Predictions of a model fitted to DFT for possibly hypothetical materials (not simulated directly):

With ML-r2SCAN+rVV10, we obtain for ZnGa2TiN4 (Pmn21) an estimated E_gap of 3.01 eV.
Calculations on BaZnBiTe4 (P-1) with ML-r²SCAN yield an estimated E_gap of 0.30 eV.
With ML-r2SCAN+rVV10, we obtain for RbInAs2O7 (C2) an estimated E_gap of 3.49 eV.
Calculations on W2SbSe6 (C2/m) with ML-r2SCAN+rVV10 yield an estimated E_gap of 0.00 eV.
Calculations on Zr4CrO2 (Cmcm) with ML-r²SCAN yield an estimated E_gap of 0.00 eV.
Calculations on Mg4Sn2Bi3Pd3 (P4/mmm) with ML-r²SCAN yield an estimated E_gap of 0.00 eV.
Calculations on Y2Co5Zn5 (Pmmm) with ML-r²SCAN yield an estimated E_gap of 0.00 eV.
Calculations on ZrZnAg2Au2 (Imm2) with ML-r²SCAN yield an estimated E_gap of 0.00 eV.
Calculations on Y3MgRhPt2Zn2 (Amm2) with ML-r²SCAN yield an estimated E_gap of 0.00 eV.
With ML-GGA-PBEsol, we obtain for Na8InCuNi (P-1) an estimated E_gap of 0.00 eV.
Calculations on TlSbO2 (Cc) with ML-r2SCAN+rVV10 yield an estimated E_gap of 2.05 eV.
With ML-r2SCAN+rVV10, we obtain for NaGa5S8 (P-4) an estimated E_gap of 2.48 eV.